According to ML-RPBE, an AgBa$_{6}$P(0001) slab (space group P$\bar{3}$1c, no. 163) has a RPBE adsorption energy of N of -0.80 eV.
At the ML-HSE06 level, melt-quenched amorphous MgSiAlO$_{x}$ (Mg:Si:Al = 66:21:13) (remark: a learned potential made the glass) shows a predicted band gap E$_{g}$ including band-tail states of 4.91 eV.